{"compound": "Zr4Zn5", "space_group": "I4/mmm", "method": "ML-r2SCAN", "Poisson's ratio": 0.356}
{"compound": "ZnSn(SO4)2", "space_group": "R-3", "method": "ML-r2SCAN", "Poisson's ratio": 0.302}
{"compound": "AsZrBiO6", "space_group": "P4_2nm", "method": "ML-r2SCAN+U", "Poisson's ratio": 0.315}
{"compound": "Zr2Al5Ga4Pt5", "space_group": "I4/mmm", "method": "ML-r2SCAN", "Poisson's ratio": 0.343}
{"compound": "Zr3Co2CuZnAl2", "space_group": "Amm2", "method": "ML-r2SCAN", "Poisson's ratio": 0.285}
{"compound": "BaMn2OTe2", "space_group": "Pmmn", "method": "ML-r2SCAN+rVV10", "Poisson's ratio": 0.283}
{"compound": "FeMn5Al7", "space_group": "Imm2", "method": "ML-r2SCAN", "Poisson's ratio": 0.211}
{"compound": "SrPr5Bi6", "space_group": "C2/m", "method": "ML-r2SCAN+rVV10", "Poisson's ratio": 0.285}
{"compound": "RbAlGeO4", "space_group": "P31c", "method": "ML-r2SCAN", "Poisson's ratio": 0.279}
{"compound": "Sr3Pd8", "space_group": "Immm", "method": "ML-r2SCAN", "Poisson's ratio": 0.343}
{"compound": "CdHg2Se3", "space_group": "Pmma", "method": "ML-r2SCAN", "Poisson's ratio": 0.381}
{"compound": "BaMg3InCo", "space_group": "P-31m", "method": "ML-r2SCAN", "Poisson's ratio": 0.258}
{"compound": "Ca3Al2O5Br2", "space_group": "P212121", "method": "ML-r2SCAN", "Poisson's ratio": 0.268}
{"compound": "Ba6Sc2Ti4In11Ge12Au3", "space_group": "C2", "method": "ML-r2SCAN", "Poisson's ratio": 0.257}
{"compound": "ordered Zr0.6Ti0.4N", "space_group": "R-3m", "method": "ML-r2SCAN", "Poisson's ratio": 0.242}
{"compound": "Rh4IrZn5", "space_group": "P4/mmm", "method": "ML-r2SCAN", "Poisson's ratio": 0.316}